Predictions of a model fitted to DFT for possibly hypothetical materials (not first-principles results)

We ran ML-r²SCAN+rVV10 on glassy germanium gallium barium boron oxide (Ge0.43Ga0.32Ba0.22B0.03O1.605) (remark: a learned potential made the glass) and found that its Young's modulus is 59 GPa. When Rh7Sn18Ni7Ba in P4/mmm is calculated with ML-r2SCAN meta-GGA, the plasma frequency ωp is 3.1 eV. When amorphous Al80La12Si8 oxynitride with 5% N is calculated with ML-r²SCAN+rVV10 (remark: a learned potential made the glass), the Young's modulus is 132 GPa. We ran ML-r2SCAN meta-GGA on the (100) surface of BAs in F-43m and found that its valence band maximum below the vacuum level is 5.2 eV. We ran ML-r2SCAN meta-GGA on glassy silicon aluminum lanthanum oxide (Si0.58Al0.35La0.07O1.79) (remark: a learned potential made the glass) and found that its energy of formation per atom is -3.0 eV atom⁻¹. We ran ML-r²SCAN+rVV10 on the (10-14) surface plane of LaRbSeTe in R3m and found that its γ_surf is 0.4 J/m2. We ran ML-r2SCAN meta-GGA on Hf2Al2Co2Mn2Sr in P4mm and found that its ΔHf is -0.2 eV atom⁻¹. We ran ML-r²SCAN+rVV10 on Ag2Y5Te2 in Cmce and found that its modulus of elasticity in shear is 25 GPa. When amorphous Si51Y49 oxynitride with 9% N is calculated with ML-r2SCAN meta-GGA (remark: a learned potential made the glass), the energy of formation per atom is -3.2 eV atom⁻¹. We ran ML-DD-RSH-CAM on Zn on Mg's site in SrMg2N2 in P-3m1 (remark: further charges may be stable) and found that its (+/0) thermodynamic transition level above the valence band edge is 0.4 eV. We ran ML-HSE06 hybrid DFT on Zn8Ga4AsP3S8 in Cmc21 and found that its estimated VBM–CBM gap is 2.6 eV. We ran ML-r²SCAN+rVV10 on a neutral S vacancy (VS) in Lu3La3Rb2Cs4S12 in Pc (sulfur chemical potential at its upper limit) and found that its E_f is 4.9 eV. When glassy Si33.9Al4.6O35N26.4 is calculated with ML-r²SCAN+rVV10 (remark: a learned potential made the glass), the ΔE_form is -2.1 eV atom⁻¹. When the (230) surface of AlSn2As in Pmn21 is calculated with ML-r2SCAN meta-GGA, the γ_surf is 0.7 J/m2. We ran ML-r²SCAN and HSE06 on ReHo6O12 in R-3 and found that its static dielectric constant ε0 is 20. When glassy Te33.5Ti2.1O50.2N14.1 is calculated with ML-r²SCAN+rVV10 (remark: a learned potential made the glass), the Young's modulus is 47 GPa. We ran ML-r²SCAN+rVV10 on Be8BAsSe2S6 in P3m1 (calculated at 300 K) and found that its monoisotopic lattice thermal conductivity is 91 W m⁻¹ K⁻¹. When InSbO4 in P2/m is calculated with ML-r²SCAN+rVV10 (remark: without LO-TO splitting), the highest optical phonon frequency at Γ is 755 cm-1. When Ag2Zn7S12 in P-31m is calculated with ML-r²SCAN+rVV10, the incompressibility is 72 GPa. We ran ML-r2SCAN meta-GGA on BiTa/ZrO2 (remark: a learned potential made the glass) and found that its unrelaxed interfacial separation energy per unit area is 0.3 J/m2. We ran an ML model of the study of a defect (r²SCAN, against HSE06's band edges, with one trapped carrier's self-interaction removed) on a Ti-for-vanadium substitution (Ti_V) in V2Mg3O8 in Cmce (remark: further charges may be stable) and found that its defect formation energy at mid-gap under the most favorable growth conditions is 1.2 eV. When glassy silicon tantalum aluminum oxide (Si0.35Ta0.35Al0.3O2.025) is calculated with an ML model of a learned potential, the volumetric mass density is 4.1 g/cm^3. We ran ML-r2SCAN meta-GGA on Zn2Sr3O4F2 in I4/mmm (remark: without LO-TO splitting) and found that its highest optical phonon frequency at Γ is 559 cm-1. We ran ML-r²SCAN+rVV10 on hexagonal WSe2(0001) covered by cubic CaF2(110) (remark: this method failed a lab check) and found that its work of separation is 0.3 J/m2. When SiTl on amorphous Al2O3 is calculated with ML-r2SCAN meta-GGA (remark: a learned potential made the glass), the unrelaxed interfacial separation energy per unit area is 0.5 J/m2. When PuLaO2N in P21/m is calculated with ML-r²SCAN+U, the ΔHf is -2.9 eV atom⁻¹. When CaAl2 on Ge(111) is calculated with ML-r²SCAN with HSE06 band edges (remark: this method failed a lab check), the ΦBn is 0.5 eV. When amorphous Hf54Si27Al19 oxynitride with 50% N is calculated with ML-r²SCAN+rVV10 (remark: a learned potential made the glass), the ΔE_form is -2.4 eV atom⁻¹. We ran ML-r2SCAN meta-GGA on amorphous Nb52La30Ni18 oxide (remark: a learned potential made the glass) and found that its ε(0) is 22. We ran ML-r²SCAN+U on ZrSrTeO6 in P312 and found that its ΔHf is -2.6 eV atom⁻¹. We ran ML-HSE06 hybrid DFT on amorphous Sb19Ge5Se66Te10 (remark: a learned potential made the glass) and found that its estimated Eg (without band tails) is 1.6 eV. We ran ML-r2SCAN meta-GGA on Al2O(TeO3)2 in P-3m1 and found that its effective hole mass is 4 m_e.